Machine-learning estimates, not calculations

compound, symmetry, case, method, result
rutile SnO2, P42/mnm, Zn at a site normally held by Sn and a single K interstitial on neighbouring sites, ML-estimated HSE06, binding energy (positive if they attract) (Fermi level at the valence band's top) 0.15 eV
α-quartz SiO2, -, P substituting for O paired with S in place of one O atom, estimated HSE06, reaction energy gain for P_O(+2) + S_O(+1) → P_O–S_O(+3) 1.32 eV